Calculated results with some random noise added

Al2O3 (C2/m), S hopping via vacancies, θ-phase, on O's site, paired with a vacancy of O, charge +2 | approximate r2SCAN | migration enthalpy (along [0 1 0]): 2.21 eV
polar orthorhombic HfO2, Mn interstitial carrying total charge +3, unpaired electrons: 4 | approximate r2SCAN (remark: r2SCAN's barrier changed by +0.44 eV from the smaller supercell to the larger, so it may not be converged in the cell's size) | rate-limiting migration barrier (along [0 0 1]): 2.41 eV
4H-SiC (P63mc), one Ga atom in place of a host Si atom immediately neighbouring substitutional B on the C site | approximate HSE06 | E(0/-1) − E_VBM: 1.1 eV
HfZrO4 (Pc), Mg on Hf's site next to Si on Hf's site, an ordered alloy | approximate HSE06 (remark: the host may rearrange around Mg_Hf–Si_Hf(0); the host may rearrange around Mg_Hf(0)) | binding energy, neutral complex from neutral partners: 2 eV
monoclinic ZrO2 (P21/c), F at an O site | approximate HSE06 | energy of the +1/0 transition above the valence band top: 5.29 eV
wurtzite GaN, Cd substituting for Ga immediately neighbouring a vacancy left by a missing Ga atom | approximate HSE06 (remark: Cd_Ga–v_Ga(0) can rearrange into a lower defect; the host may rearrange around Cd_Ga–v_Ga(0); Cd_Ga–v_Ga can rearrange into a lower defect) | thermodynamic charge transition level (0/-2) from the valence band: 1.62 eV
silicon, Au_Si-Sn_Si complex | approximate HSE06 | binding energy of the complex formed via Au_Si(+1) + Sn_Si(0) → Au_Si–Sn_Si(+1): 0.41 eV
α-quartz SiO2, F on O's site next to a vacancy of Si | approximate HSE06 (remark: F_O–v_Si(-3) may not be converged; the host may rearrange around v_Si(-2)) | pair binding energy (F_O(-1) + v_Si(-2) → F_O–v_Si(-3)): 5.93 eV